* Sc3PdAl2 in P4/mmm: ML-DFT (r2SCAN) reflectance (λ = 633 nm) 58 %
* RaSr2In2Sb4 in C2/m: ML-r2SCAN+rVV10 reflectance (λ = 633 nm) 41 %
* La2Pr3ScTe6 in C2/m: ML-r2SCAN+rVV10 reflectance (λ = 633 nm) 28 %
* Sn2In3Ge7 in P2/m: ML-DFT (r2SCAN) reflectance (λ = 633 nm) 58 %
* Ca3In in C2: ML-DFT (r2SCAN) reflectance (λ = 633 nm) 66 %
* CoNi2CuN in P4/mmm: ML-DFT (r2SCAN) reflectance (λ = 633 nm) 48 %
* LaGa28 in Fm-3: ML-DFT (r2SCAN) reflectance (λ = 633 nm) 84 %
* ZrTaIr2Al in I-4m2: ML-DFT (r2SCAN) reflectance (λ = 633 nm) 49 %
* NbGeSe2 in Pnma: ML-DFT (r2SCAN) reflectance (λ = 633 nm) 41 %
* Ca2Pd4Zn3Al in P-4m2: ML-DFT (r2SCAN) reflectance (λ = 633 nm) 74 %
* ZnIn2Co8 in P4/mmm: ML-DFT (r2SCAN) reflectance (λ = 633 nm) 64 %
* Ti2CuAl in P4/mmm: ML-DFT (r2SCAN) reflectance (λ = 633 nm) 51 %